tetragonal Ca5Cu2Sn (I4/mcm, tetragonal) by ML-r2SCAN => ε_2^inter(0.5 eV) 52
monoclinic CoGe8Hf4 (C2/m, monoclinic) by ML-r2SCAN => ε_2^inter(0.5 eV) 64
InTe4Pd2Au2 (R3m) by ML-r2SCAN => ε_2^inter(0.5 eV) 54
monoclinic Cr3In4Pd (C2/m, monoclinic) by ML-r2SCAN => ε_2^inter(0.5 eV) 59
monoclinic Cr2Po4Ti (C2/m, monoclinic) by ML-r2SCAN => ε_2^inter(0.5 eV) 21.0
La2Pt4Ge3Cu (P-4m2) by ML-r2SCAN => ε_2^inter(0.5 eV) 63
tetragonal Al9O2Zn (P4/mmm, tetragonal) by ML-r2SCAN => ε_2^inter(0.5 eV) 141
SrPdCd2 (Cmcm) by ML-r2SCAN => ε_2^inter(0.5 eV) 69
tetragonal MgNi4Si6 (I-42m, tetragonal) by ML-r2SCAN => ε_2^inter(0.5 eV) 78
hexagonal SeY8 (P6_322, hexagonal) by ML-r2SCAN => ε_2^inter(0.5 eV) 47
tetragonal Ga2PdZr2 (P4/mbm, tetragonal) by ML-r2SCAN => ε_2^inter(0.5 eV) 37.4
cubic Pd3Te (Fm-3m, cubic) by ML-r2SCAN => ε_2^inter(0.5 eV) 41.9
orthorhombic BaC3Sc (Cmcm, orthorhombic) by ML-r2SCAN => ε_2^inter(0.5 eV) 24.2
orthorhombic Al2AuZn6 (Immm, orthorhombic) by ML-r2SCAN => ε_2^inter(0.5 eV) 110
hexagonal Co3Ge2Te (P6/mmm, hexagonal) by ML-r2SCAN => ε_2^inter(0.5 eV) 34.2
trigonal CuGa2Ir2Zn (P-3m1, trigonal) by ML-r2SCAN => ε_2^inter(0.5 eV) 38.8
tetragonal Au2La5Zn (I4/mcm, tetragonal) by ML-r2SCAN => ε_2^inter(0.5 eV) 99
CeHg3 (P4/mmm) by ML-r2SCAN => ε_2^inter(0.5 eV) 88
monoclinic BiCo4Se2Si (P2/m, monoclinic) by ML-r²SCAN+rVV10 => ε_2^inter(0.5 eV) 31.4
Sr2Ni3CuP4 (P-4m2) by ML-r2SCAN => ε_2^inter(0.5 eV) 60
orthorhombic Ca5Ti (Cmmm, orthorhombic) by ML-r2SCAN => ε_2^inter(0.5 eV) 61
YW2Fe3 (P4/mmm) by ML-r2SCAN => ε_2^inter(0.5 eV) 60
hexagonal CuGeTm (P6_3/mmc, hexagonal) by ML-r2SCAN => ε_2^inter(0.5 eV) 7.7
monoclinic S8Y3Zn4 (C2/m, monoclinic) by ML-r2SCAN => ε_2^inter(0.5 eV) 0.85